According to ML-DFT-r2SCAN, monoclinic Bi<sub>2</sub>Li<sub>8</sub>Pd (space group C2/m, #12) has a mean imaginary part of the interband dielectric function from 800 to 2500 nm of 14.7.